Surrogate-model predictions

| Formula | Theory | Remark | Work of separation (WoS) [J m⁻²] |
|---|---|---|---|
| Ni₂In₃ (011̄1) [P3̄m1] grown on Nb₃Pt (111) [Pm3̄n] | ML-predicted r2SCAN+rVV10 | - | 3.21 |
| Pm-3m FeNi3(111) on Cmcm CsCuO(110) | ML-predicted r2SCAN+rVV10 | this method failed a lab check: work of separation | 0.56 |
| YSi₂ (101̄1) [P6/mmm] grown on ZrO₂ (001) [P4₂/nmc] | ML-predicted r2SCAN+rVV10 | this method failed a lab check: work of separation | 0.98 |
| Ti₅Si₃ (101̄1) [P6₃/mcm] grown on K₂Se (110) [Fm3̄m] | ML-predicted r2SCAN+rVV10 | this method failed a lab check: work of separation | 1.11 |
| ZnCl₂ (010) [Pna2₁] grown on Mg₃Sb₂ (101̄1) [P3̄m1] | ML-predicted r2SCAN+rVV10 | - | 0.73 |
| F-43m InSb(111)A on Pnma SnS(100) | ML-predicted r2SCAN+rVV10 | - | 0.43 |
| Co (111) [Fm3̄m] grown on LaPd₃ (111) [Pm3̄m] | ML-predicted r2SCAN+rVV10 | - | 2.81 |
| Pnnm RuSb2(010) on Pm-3m Ca3SnO(110) | ML-predicted r2SCAN+rVV10 | - | 1.35 |
| Tl (101̄0) [P6₃/mmc] grown on ThTe (110) [Pm3̄m] | ML-predicted r2SCAN+rVV10 | - | 1.07 |
| MgB₂ (0001) [P6/mmm] grown on YCu₅ (101̄0) [P6/mmm] | ML-predicted r2SCAN+rVV10 | - | 3.99 |
| TiO (001) [C2/m] grown on CaZn₂P₂ (101̄1) [P3̄m1] | ML-predicted r2SCAN+rVV10 | this method failed a lab check: work of separation | 1.43 |
| Fm-3m Pd(111) on I4/mmm Pt2Si(101) | ML-predicted r2SCAN+rVV10 | - | 3.12 |
| Mg (101̄0) [P6₃/mmc] grown on VRh₃ (110) [Pm3̄m] | ML-predicted r2SCAN+rVV10 | - | 3.47 |
| P-6m2 TaN(10-10) on P6/mmm NdGa2(10-11) | ML-predicted r2SCAN+rVV10 | - | 1.88 |
| CuAu₃ (100) [Pm3̄m] grown on PtTe (0001) [R3̄m] | ML-predicted r2SCAN+rVV10 | - | 1.41 |
| MgCl₂ (0001) [P3̄m1] grown on Ba₂PbO₄ (110) [I4/mmm] | ML-predicted r2SCAN+rVV10 | - | 0.22 |